ML-r2SCAN+rVV10 gives MoZrN2 (Pnma) a cohesion energy of 6.8 eV per atom. ML-DFT-r2SCAN gives ZrZn5Ce2 (Cmcm) a P(EF) of 28 %. ML-DFT-r2SCAN predicts that a neutral Sc vacancy in Sc5S6 (C2/m) (Sc-rich) has an unrelaxed formation energy E_f of 2.2 eV. ML-r2SCAN+rVV10 gives Cs2Ge3 (Fmmm) an electron effective mass along the c axis of 0.7 m₀.